Estimates from a network trained on simulations for possibly hypothetical materials (not calculations)

ML-r2SCAN meta-GGA run on a-WCuHfB (atomic ratio W:Cu:Hf:B = 59:18:10:13) (remark: a learned potential made the glass) finished: gravimetric density = 15.80 g cm⁻³
ML-r2SCAN meta-GGA run on BaTa3Si2 (P63/mmc) finished: estimated electronic band gap = 0.00 eV
ML-r2SCAN meta-GGA run on Li2NbOF5 (C2), pair of O_Nb and Nb_O antisite defects, charge: 0 finished: site-exchange energy for two neighboring atoms = 8.04 eV
ML-HSE06 hybrid DFT run on Cs2BiGaGeSe3 (P-1), cesium vacancy (remark: further charges may be stable) finished: trap level E_t − E_v (0/-) = 0.21 eV
ML-HSE06 hybrid DFT run on melt-quenched amorphous SiAs (atomic ratio Si:As = 46:54) (remark: a learned potential made the glass) finished: estimated band gap excluding tail states = 1.97 eV
ML-r2SCAN meta-GGA run on HfNi6Sb(201) slab (P4/mmm) finished: E_surf = 1.92 J/m^2
ML-r2SCAN+rVV10 run on Rb2KLaCl6 (P21/c), (011) surface finished: E_surf = 0.27 J/m^2
ML-r2SCAN meta-GGA run on OsRu on amorphous Al2O3 with 7 O/nm² between them (remark: a learned potential made the glass; this method failed a lab check) finished: eWF = 5.99 eV
ML-r2SCAN+rVV10 run on tetragonal HfH2(101)/orthorhombic AlO2H(100) interface (remark: this method failed a lab check) finished: work of separation = 0.62 J/m^2
ML-HSE06 hybrid DFT run on Cr2Se2ICl (Pmm2) finished: estimated electronic band gap = 0.80 eV
ML-r2SCAN meta-GGA run on CdHf/ZrO2 (remark: a learned potential made the glass) finished: work of separation W_sep without relaxation = 2.24 J/m^2
ML-r2SCAN meta-GGA run on Co3Mo/Al2O3 (remark: a learned potential made the glass) finished: work of separation W_sep without relaxation = 1.79 J/m^2
ML-r2SCAN+rVV10 run on LiCa2IBr2ClF (P2_1/m) finished: effective hole mass = 1.91 m0
ML-r2SCAN meta-GGA run on MgTiF6 (magnesium fluorotitanate) (R-3) finished: electronic dielectric constant = 2.22
ML-r2SCAN+rVV10 run on Nowotny–Juza LiZnP(110)/zircon-type HfSiO4(110) interface (remark: this method failed a lab check) finished: work of separation = 0.76 J/m^2
ML-HSE06 hybrid DFT run on Ca3Lu6Bi2Se6O9 (P1) finished: estimated electronic band gap = 2.26 eV
ML-r2SCAN+rVV10 run on ScPSe4 bilayer (remark: this method failed a lab check) finished: work of separation = 0.249 J/m^2
ML-r2SCAN meta-GGA run on SrB2O3F2(10-10) slab (P31m), from the bulk band edges finished: ionization potential = 7.57 eV
ML-r2SCAN meta-GGA run on BiAlTeO6 (P-6c2) finished: effective hole mass = 0.70 m0
ML-r2SCAN with HSE06 band edges run on ZnIn2O4 (zinc indate) (P4_122), indium vacancy (remark: further charges may be stable) finished: trap level E_t − E_v (0/-) = 1.45 eV
ML-r2SCAN meta-GGA run on Li2Pd2H (P4/mmm) finished: incompressibility = 85 GPa
ML-r2SCAN+rVV10 with HSE06 band edges run on B2 NdHg(100)/cubic CsPbCl3(100) (remark: this method failed a lab check; 4f levels left out) finished: n-SBH = 0.23 eV
ML-r2SCAN+rVV10 run on amorphous Y49Zr47Ti4 oxide (remark: a learned potential made the glass) finished: E-modulus = 127 GPa
ML-r2SCAN with HSE06 band edges run on Pt3Zn/Ge(111) Schottky junction (remark: this method failed a lab check) finished: n-SBH = 0.73 eV